# Machine-learning estimates for known or invented materials (not calculations)

compound; symmetry; system; method; remark; result
gallium antimonide/AlAsP (31.25% P) interface, strained to In0.1875Ga0.8125As (001); -; -; ML-HSE06 + spin-orbit coupling; this method failed a lab check; hole barrier from the first layer into the second 1.66 eV
a-Ge32Sb16Te38Se14; -; -; ML-r²SCAN+rVV10; a learned potential made the glass; Young's modulus 25.3 GPa
Al3MgN; #221; -; ML-r2SCAN meta-GGA; -; bulk modulus 106 GPa
La2Cu3Ag; #44; (101)-oriented surface; ML-r2SCAN meta-GGA; -; surface energy 0.96 J/m²
strontium(001)/rock salt-type vanadium nitride (001) interface; -; -; ML-r²SCAN+rVV10; this method failed a lab check; work of separation 1.17 J/m²
AlGaN (12.5% Al)/MgZnO (18.75% Mg) interface, strained to In0.125Al0.875N (0001); -; -; ML-HSE06 + spin-orbit coupling; this method failed a lab check; hole barrier from the first layer into the second -0.05 eV
BaSrOI2; #12; Sr_Ba + Ba_Sr antisite pair, charge: 0; ML-r2SCAN meta-GGA; -; energy to exchange two nearby atoms 0.11 eV
Y12Sn2Bi8Sb3Te7; #12; -; ML-r²SCAN+rVV10; -; plasma frequency 2.48 eV